| Compound | Theory | Remark | n-SBH [eV] |
|---|---|---|---|
| V2GaC(0001)/CaMg2Sb2(0001), fit 2 | ML-r2SCAN+rVV10 with HSE06 band edges | this method failed a lab check | 0.11 |
| Ti3Al(0001)/SnO2(110), fit 2 | ML-r2SCAN+rVV10 with HSE06 band edges | this method failed a lab check | -0.58 |